In place of calculations or measurements, all entries below give a machine-learned model's estimate of what the named method would yield. Some random noise has been added.

When Ta(110) deposited over Si at 1 monolayer coverage on MoSi-ended Mo3Si(001) (A15 structure) (remark: this method has passed no lab check, and failed one on pairs that react) is treated with surrogate r2SCAN+rVV10, the work of separation (relaxed, with the impurity staying on whichever surface gives the lower energy) is 3.60 J/m².
As for Ag(111) deposited over 12.9 atoms/nm² of C on Fe2P-type Pd2Si(10-11) (remark: not checked against measurements), the work of separation (relaxed, with the impurity staying on whichever surface gives the lower energy) with surrogate r2SCAN comes out at 0.99 J/m².
In surrogate HSE06, the pair stabilization energy (energy saved by combining two neutral defects into a neutral complex) associated with the first-neighbour pair formed by the Br-on-O substitution and one Ba atom in place of a host Hf atom in monoclinic HfO2 is about 4.5 eV.
We consider the nearest-neighbour configuration of H at an interstitial site and substitutional Bi on the As site in InGaAs2, for which the surrogate HSE06 pair stabilization energy (energy saved by combining two neutral defects into a neutral complex) is about 0.3 eV.
Our surrogate HSE06 estimate of the binding energy (cost of moving the two defects far apart, all species neutral) for Li occupying one Ge site adjacent to Ba occupying one Ge site in Ge (Fd-3m) is 2.8 eV.
The surrogate r2SCAN relaxed separation work (lower of the values for leaving the impurity on the film or on the substrate) for rock salt-type HfC(001) covered first with H at 1.15 monolayer coverage and then with Ag(001) (remark: not checked against measurements) is about 1.22 J/m².
If surrogate r2SCAN is used for Pb(001) on TaN(110) (rock salt structure) with B at a coverage of 1.22 ML where the two meet (remark: not checked against measurements), the resulting work of separation (relaxed, with the impurity staying on whichever surface gives the lower energy) is 1.39 J/m2.
Surrogate r2SCAN+rVV10 puts the work of separation (relaxed separated slabs minus the joined interface, per unit area, with the impurity on its preferred side) for RuAl(110) on LaAlO3(10-14) (rhombohedral perovskite structure) with 1.2e15 atoms/cm² of P trapped beneath the film (remark: this method failed a lab check: a work of adhesion's change between two substrates) at 1.3 J/m2.
With exchange and correlation described by surrogate r2SCAN, the segregation energy (energy change on moving the dopant from inside the semiconductor to its most stable interface site) for one Cl atom in an interstitial position where LaSi2 meets SiGe(001) (remark: an idealized interface) is -3.51 eV.
Surrogate HSE06 neutral-pair binding energy (positive when the pair is more stable than its separate neutral parts) for the As-on-Hf substitution and a single Al atom replacing Hf side by side in hafnon, HfSiO4: 4.7 eV.
Applied to the nearest-neighbour pair of substitutional Pd on the Ge site and the Au interstitial in Ge (remark: all defects neutral), surrogate HSE06 gives the pair binding energy as 1.4 eV.
The surrogate HSE06 number for the complex binding energy (sum of the two neutral formation energies minus that of the neutral pair) of the H_i defect immediately neighbouring O on the Ge sublattice in germanium is about 2.0 eV.
For the relaxed work of adhesion of the In(101)/SrO(001) (rock salt structure) stack with Cl at 0.31 monolayer coverage between the layers (remark: not checked against measurements), surrogate r2SCAN yields 0.54 J/m2.
This section concerns In(101) on CrB-type VB(111) with B at 0.78 monolayer coverage where the two meet (remark: not checked against measurements), whose relaxed work of separation in surrogate r2SCAN is about 1.7 J/m2.
Result for Nb at a site normally held by Mo and a single Nb atom replacing Mo on neighbouring sites in monolayer MoS2, surrogate HSE06 level, pair binding energy (energy of the isolated neutral defects minus that of the neutral pair): 0.34 eV.
